Neural-network predictions for real and hypothetical materials (not simulated directly):

| Formula | Symmetry | Theory | Remark | Result |
|---|---|---|---|---|
| ThNiSi2 | R-3m | ML-r2SCAN | - | longitudinal sound velocity vL 5.42 km/s |
| Rh2NbCa | P4/mmm, tetragonal | ML-r2SCAN | - | dip position in the reflection spectrum 536 nm |
| Mg24PN15 | R-3, rhombohedral | ML-r²SCAN shifted to the HSE06 gap | - | ideal solar cell efficiency for a 0.5 μm thick absorber with direct absorption only 14.8 % |
| WP2Se7 | P-1 | ML-r²SCAN+rVV10 | - | effective electron mass in the c direction 1.74 m_e |
| CdF2 (110) covered by Cu (111) | - | ML-r²SCAN+rVV10 | this method failed a lab check | contact angle 116 degrees |
| Sr3RuO5 | Cmmm | ML-r2SCAN | - | energy of the lowest non-ferromagnetic order relative to the ferromagnetic state -2 meV per magnetic atom |
| PtMn2Mg5Y | I4/mmm, tetragonal | ML-r2SCAN | - | maximum local moment m_max 3.9 μ_B |
| Cu2CaCP | Cmcm, orthorhombic | ML-r2SCAN | - | vF,rms 5.59 ×10⁵ m/s |
| Sn6Ti8Ba4Ge3 | Pmn21, orthorhombic | ML-r2SCAN | - | hyperbolic bandwidth 0.000 eV |
| Nb2O5 (110) covered by RuAl (110) | - | ML-r²SCAN+rVV10 | this method failed a lab check | contact angle 121 degrees |
| Cs2TeO2 | P-62m, hexagonal | ML-r2SCAN | - | D_calc 4.49 g/cm³ |
| MgNiGe2 | Pmc21, orthorhombic | ML-r2SCAN | - | logarithmic derivative of the magnetic moment with respect to volume 2.72 |